Please note that all values here are machine-learned estimates of the indicated method's results, not actual calculations or measurements. Some random noise has been added.

In the case of the Al-Zn pair (Al_{Ga}–Znᵢ) in zinc blende GaP, the association energy for neutral defects (energy released on pairing) from ML-estimated HSE06 hybrid DFT is 1.02 eV.
The ML-estimated r2SCAN meta-GGA value of the segregation energy (dopant energy at the best interface site minus that inside the semiconductor) for one Fe atom in an interstitial position at the interface of SiGe (100) with an overlayer of Sc2Sb (remark: an idealized interface) is -2.2 eV.
System: substitutional Mg on the Si site at the plane of contact between HfGe and Si (100) (remark: an idealized interface); functional: ML-estimated r2SCAN meta-GGA; energy of segregation (dopant at the optimal interface site minus dopant in the semiconductor): -3.09 eV.
System: an interface holding 0.78 ML of Ti between Sr (111) and anti-CdI2-structured Ta2C (01-11) (remark: not checked against measurements); functional: ML-estimated r2SCAN meta-GGA; relaxed work of adhesion: about 1.5 J m⁻².
The ML-estimated r2SCAN+rVV10 result for the relaxed separation energy per unit area of the Ir (001)/ruthenium diboride-structured RuB2 (110) boundary decorated with 1.1e15 S atoms per square centimetre (remark: this method has passed no lab check, and failed one on pairs that react) is 1.11 J m⁻².
System: the Mg-Ag pair (Mg<sub>Si</sub>–Ag<sub>i</sub>) in zinc-blende Si<sub>0.5</sub>Ge<sub>0.5</sub> (ordered alloy structure); functional: ML-estimated HSE06 hybrid DFT; complex binding energy for neutral defects (isolated defects minus complex): 1.97 eV.
ML-estimated r2SCAN meta-GGA best-site segregation energy (interface minus semiconductor interior) for one Na atom in an interstitial position located at the SiGe (100)/Au boundary (remark: an idealized interface): -2.7 eV.
If ML-estimated HSE06 hybrid DFT is used for As on Be's site next to Cl on O's site in wurtzite BeO (P63mc), the resulting E_b for neutral pair from neutral constituents (positive if bound) is -0.1 eV.
For Cl on O's site next to interstitial N in theta-Al2O3 (C2/m), the binding energy of the complex (energy cost of separating the pair) for neutral defects at the ML-estimated HSE06 hybrid DFT level of theory is 2.79 eV.
The ML-estimated HSE06 hybrid DFT functional places the complex binding energy for neutral pair from neutral constituents (positive if bound) for a Cu–Ba defect pair (Cu_{Ge}–Ba_{Ge}) in germanium at 1.8 eV.
Using ML-estimated r2SCAN meta-GGA, we find that the best-site segregation energy (interface minus semiconductor interior) for an interface between CoSi2 and Ge (111) containing the S-on-Ge substitution (remark: an idealized interface) is about -1.98 eV.
Question: For Cu (111) bonded to cuprite-structured Cu2O (111) with 11.8 atoms/nm² of B in between (remark: this method failed a lab check: a work of adhesion's change between two substrates), what is the relaxed work of separation (impurity left on the energetically preferred surface) in ML-estimated r2SCAN+rVV10? Answer: about 2.35 J m⁻².
As for RuAl (110) in contact with CrB-structured TaB (111) across an interface containing 8.8 atoms/nm² of S (remark: not checked against measurements), the relaxed work of separation with ML-estimated r2SCAN meta-GGA comes out at 1.41 J m⁻².
In the case of one H atom in an interstitial position attached to a complex of one vacancy and four In on adjoining lattice sites in Si, the sequential binding energy (energy with which the preformed neutral cluster holds one further neutral interstitial) from ML-estimated HSE06 hybrid DFT is about 1.09 eV.
Q: What is the ML-estimated HSE06 hybrid DFT pairing energy (neutral pair from neutral constituents, positive means attraction) for the strontium–oxygen complex (Sr_Ga–O_i) in gallium phosphide (GaP)? A: about 1.4 eV.
